Learned estimates of DFT results for possibly hypothetical materials (not calculations):

With ML-r2SCAN, we obtain for crystalline Ti3HfOs4 on an a-HfO2 substrate, with 7 O/nm² at the interface (remark: a learned potential made the glass) a work of separation with slabs frozen at the interface geometry of 3.6 J/m2.
Calculations on largely disordered Tl3Pt on an a-HfSiO4 substrate, with 7 O/nm² at the interface with ML-r2SCAN (remark: a learned potential made the glass) yield a work of separation with slabs frozen at the interface geometry of 1.7 J/m2.